Estimates, from a fitted model

# ML-estimated thermal conductivity [W/(m K)]; ML-estimated linear expansion coefficient [10⁻⁶/K]; ML-estimated volume per atom [Å³]; ML-estimated Debye temperature [K]
K2Cd0.2Hg0.8O2 | 1.52 23.8 21.4 212
ZnSnP₀.₄₉As₁.₅₁ | 2.85 7.6 24.4 293
Sr₂HfS₄ | 1.31 11.4 25.3 285
Ca4GdAl3O10 | 2.09 7.6 13.00 543
Bi₁.₄Sb₀.₆Te₂S | 0.77 16.0 30.8 175
In₀.₆Al₀.₄As | 5.9 5.3 25.5 283
KInS₃O₈ | 1.91 23.9 15.49 259
Ca₃CdBr₈ | 0.92 24.6 31.3 167
Na5SnBiS6 | 0.69 23.9 23.1 247
I₂O₇ | 5.6 28.8 14.39 275
Al1.19Sb0.81Te0.3 | 17.3 5.0 28.9 277
AgBTe₂ | 2.02 9.4 23.7 193
LiBrO₃ | 1.43 43.2 13.27 322
terbium(III) selenide | 1.36 13.0 24.7 239
CrSTe3 | 1.37 13.6 25.3 196
Sr3TaP3O | 1.83 13.7 25.9 267